Estimates for ideal, clean interfaces

Task: estimate the ML-estimated r2SCAN+rVV10 result for a Mo2N(101) [I41/amd]/MgSe2(110) [Pa-3] junction (remark: this method failed a lab check: work of separation).
Answer: work of separation per unit area 3 J m⁻²

Task: estimate the ML-estimated r2SCAN+rVV10 result for an YIr2(100) [Fd-3m]/NaN3(01-12) [R-3m] junction (remark: this method failed a lab check: work of separation).
Answer: work of separation per unit area 0.98 J m⁻²

Task: estimate the ML-estimated r2SCAN+rVV10 result for a NaLuS2(10-14) [R-3m]/Rb2Se(110) [Fm-3m] junction.
Answer: work of separation per unit area 0.56 J m⁻²

Q: What does ML-estimated r2SCAN+rVV10 give for an YZn(111) [Pm-3m]/Ag(111) [Fm-3m] junction?
A: The work of separation per unit area is 2.28 J m⁻².

Q: What does ML-estimated r2SCAN+rVV10 give for FeSi-structured CoSi(110) covered by Al(001) (remark: this method has passed no lab check, and failed one on pairs that react)?
A: The interface separation energy is 2.43 J m⁻².

Q: What does ML-estimated r2SCAN+rVV10 give for a HfN(100) [Fm-3m]/Al(110) [Fm-3m] junction?
A: The work of separation per unit area is 1.73 J m⁻².

Task: estimate the ML-estimated r2SCAN+rVV10 result for a MoO2(100) [P21/c]/La(0001) [P63/mmc] junction.
Answer: work of separation per unit area 2.63 J m⁻²

Task: estimate the ML-estimated r2SCAN+rVV10 result for a MnPS3(001) [C2/m]/TbVO4(110) [I41/amd] junction.
Answer: work of separation per unit area 0.37 J m⁻²

Task: estimate the ML-estimated r2SCAN+rVV10 result for an Ag3Sn(100) [Pmmn]/TaB2(0001) [P6/mmm] junction.
Answer: work of separation per unit area 3.37 J m⁻²

Q: What does ML-estimated r2SCAN+rVV10 give for a SnO2(110) [P42/mnm]/PbTe(111) [Fm-3m] junction?
A: The work of separation per unit area is 0.58 J m⁻².

Task: estimate the ML-estimated r2SCAN+rVV10 result for an YCu5(0001) [P6/mmm]/Cs(111) [Im-3m] junction.
Answer: work of separation per unit area 0.84 J m⁻²

Q: What does ML-estimated r2SCAN+rVV10 give for a LaCuO3(01-12) [R-3c]/MgPd(111) [Pm-3m] junction?
A: The work of separation per unit area is 4.75 J m⁻².